Crystal  Symmetry  Case  Theory  Remark  Result
Ta₂N  No. 164  -  ML-r2SCAN  -  resistivity ρ at 300 K 16.2 uOhm cm
RbNF₆  No. 148  -  ML-r2SCAN, quasi-harmonic to first order  -  r2SCAN-calculated average linear thermal expansivity at T = 300 K 36.3 ×10⁻⁶ K⁻¹
amorphous Al66Si23Sc11 oxide  -  -  ML-HSE06  a learned potential made the glass  predicted Eg (with band tails) 5.52 eV
C₈H₇ClN₂  No. 15  -  ML-r2SCAN+rVV10  -  E_f -0.03 eV/atom
LaFe₄Cu₂Ni₆  No. 212  -  ML-r2SCAN  -  modulus of elasticity in shear 61 GPa
YbNbO4  C2/c  -  ML-r2SCAN  -  electron band mass 33 m_e
ScAsS3  R-3  C on As's site  ML-HSE06  further charges may be stable  (-1/0) level relative to the valence band maximum 0.67 eV
amorphous Hf₀.₄₁Al₀.₃₉Sn₀.₂O₁.₈₀₅  -  -  ML-r2SCAN  a learned potential made the glass  static dielectric constant 14.2
Nb₂Al₄Co₁₂Pt₃Au  No. 123  -  ML-r2SCAN  -  E_f -0.30 eV/atom
Sn₂TeO₆  No. 65  -  ML-HSE06  without LO-TO splitting  top zone-centre optical mode 749 cm^-1
Ga₂O₃  No. 166  one oxygen and one gallium atom with their lattice sites swapped, charge: 0  ML-r2SCAN  -  formation energy of a close antisite pair 8.72 eV
TaSi₂(10-10)/LaCuO₂(01-12) contact  -  -  ML-r2SCAN+rVV10 with HSE06 band edges  this method failed a lab check  barrier height ΦBn 1.16 eV
(01-12)-oriented NaPrCaSe₃ surface  No. 156  -  ML-r2SCAN+rVV10  -  surface energy per unit area 0.60 J/m^2
Pnma BaI2(001) on F-43m CdS(110), fit 2  -  -  ML-r2SCAN+rVV10  this method failed a lab check  work of separation per unit area 0.41 J/m^2
(301)-oriented K₂GdBr₅ surface  No. 62  -  ML-r2SCAN  -  surface energy per unit area 0.17 J/m^2
Sr-terminated orthorhombic perovskite-structured SrZrO₃(010)/Co(0001) interface  -  -  ML-r2SCAN+rVV10 with HSE06 band edges  -  barrier height ΦBn 1.76 eV
MgNiIr₂B  No. 166  -  ML-r2SCAN  -  bare plasma frequency ωpl 3.77 eV
Zr(0001)/ML BiOI junction  -  -  ML-r2SCAN+rVV10 with HSE06 band edges  this method failed a lab check  barrier height ΦBn -0.71 eV
AlGaN₂(10-10)–HfSi interface  -  -  ML-r2SCAN  -  areal energy density of the interface 1.02 J/m^2
Ca4CdO5  C2/m  (101) surface  ML-RPBE  -  E_ads(O) from RPBE 2.63 eV
LiBe₂GaSe₄  No. 1  -  ML-r2SCAN+rVV10  -  electron band mass 0.49 m_e
RbBaBiF₆  No. 174  -  ML-HSE06  -  predicted VBM–CBM gap 6.55 eV
Fe₀.₅₅Ta₀.₁₇Mn₀.₁₆Mo₀.₁₂ glass  -  -  ML-r2SCAN  a learned potential made the glass  material density 10.01 g/cm3
a-Si₀.₈Hf₀.₂O₁.₇₁N₀.₁₉ deposited on SiGe₃  -  -  ML-r2SCAN with hybrid band edges  a learned potential made the glass; this method failed a lab check  CBO (insulator − the semiconductor) 3.41 eV
Tl3BSe3  P21/m  H on Se's site  ML-r2SCAN+rVV10 with HSE06 band edges  further charges may be stable  (0/+1) level relative to the valence band maximum 0.84 eV
KNbO3/Sr0.5Pb0.5Sn0.5Ti0.5O3 on La0.5Bi0.5Al0.5Sc0.5O3(001)  -  -  an ML model of a dielectric-dependent hybrid+SOC  this method failed a lab check  CBO (second layer − the first layer) 1.69 eV
YZn₃As₃  No. 40  -  ML-r2SCAN+rVV10  without LO-TO splitting  top zone-centre optical mode 251 cm^-1
orthorhombic Sr₂ScGaO₅  -  F substituting for O, under the most favorable growth conditions for the defect  ML-r2SCAN with HSE06 band edges  further charges may be stable  E_form (EF at midgap) -0.11 eV
Sn on CdSe(10-10)  -  -  ML-r2SCAN  -  areal energy density of the interface 0.32 J/m^2
Co₃Rh on top of a-ZrO₂  -  -  ML-r2SCAN  a learned potential made the glass; this method failed a lab check  EWF 4.49 eV
Ba₃PdCo₃  No. 12  -  ML-r2SCAN  -  bare plasma frequency ωpl 1.63 eV
amorphous Ga₀.₄₂Si₀.₄Ta₀.₁₈O₁.₈₈  -  -  ML-r2SCAN with HSE06's shift  a learned potential made the glass; this method failed a lab check  predicted Tauc gap 5.07 eV